Approximate values from a learned model for materials that may not exist (not first-principles results)

Formula; Functional; Remark; Work of separation [J/m²]
film of CaCN2(11-20) on TaO2(110); ML-r2SCAN+rVV10; this method failed a lab check; 1.23
Pbca HfO2(010) on I4/mmm Ca4As2O(001), fit 2; ML-r2SCAN+rVV10; this method failed a lab check; 1.44
film of Al(110) on Cu2HgSiS4(010); ML-r2SCAN+rVV10; this method failed a lab check; 0.82
film of Pt(111) on SrNbO3(100); ML-r2SCAN+rVV10; this method failed a lab check; 3.17
Pnma NiSi(111) on Fm-3m MgO(100); ML-r2SCAN+rVV10; this method failed a lab check; 1.11
film of ZrSiO4(110) on Ti5Te4(110); ML-r2SCAN+rVV10; this method failed a lab check; 0.68
film of VB2(10-11) on CdF2(110); ML-r2SCAN+rVV10; this method failed a lab check; 1.06
film of LiC(101) on SnO2(100); ML-r2SCAN+rVV10; this method failed a lab check; 0.93
film of YGa2(0001) on Ca4P2O(001); ML-r2SCAN+rVV10; this method failed a lab check; 1.29
film of Na(110) on Sm2O2S(01-11), fit 2; ML-r2SCAN+rVV10; this method failed a lab check; 0.42
film of TlBr(110) on Tl2O(0001); ML-r2SCAN+rVV10; this method failed a lab check; 0.32
film of V2AlC(0001) on IrGe4(0001); ML-r2SCAN+rVV10; this method failed a lab check; 4.17
P4/nmm Ba2OTe(001) on P42/mnm GeO2(100); ML-r2SCAN+rVV10; this method failed a lab check; 0.43
film of TiGa3(001) on In4Se3(100), fit 2; ML-r2SCAN+rVV10; this method failed a lab check; 1.38
Fm-3m Ar(100) on C2/m B4SrO8(20-1); ML-r2SCAN+rVV10; this method failed a lab check; 0.13
Pm-3m KZnF3(100) on P63/mmc MoTe2(0001); ML-r2SCAN+rVV10; this method failed a lab check; 0.45